1L-GeSe on a Pd(110) electrode / ML-r2SCAN+rVV10 / unrelaxed work of separation 3.5 J/m²
1L-PdS2 on a Zr(0001) electrode / ML-r2SCAN+rVV10 / unrelaxed work of separation 6.7 J/m²
monolayer MoSSe (S side down) on Mo(110) / ML-r2SCAN+rVV10 / unrelaxed work of separation 2.0 J/m²
monolayer WSi2N4 on Rh(110) / ML-r2SCAN+rVV10 / unrelaxed work of separation 0.8 J/m²
1L-InSe on a NiTe2 electrode / ML-r2SCAN+rVV10 / unrelaxed work of separation 0.3 J/m²
monolayer GeSe on TiTe2 / ML-r2SCAN+rVV10 / unrelaxed work of separation 0.3 J/m²
monolayer BiOI on Tl(10-10) / ML-r2SCAN+rVV10 / unrelaxed work of separation 0.3 J/m²
1L-SnSe on a PdBi2 electrode / ML-r2SCAN+rVV10 / unrelaxed work of separation 0.5 J/m²
1L-PdS2 on a Ta2Se electrode / ML-r2SCAN+rVV10 / unrelaxed work of separation 0.3 J/m²
1L-GaSe on a NbN(100) electrode / ML-r2SCAN+rVV10 / unrelaxed work of separation 0.9 J/m²
1L-TiS3 on a Bi(01-12) electrode / ML-r2SCAN+rVV10 / unrelaxed work of separation 0.4 J/m²
1L-arsenene on a Nb(100) electrode / ML-r2SCAN+rVV10 / unrelaxed work of separation 5.5 J/m²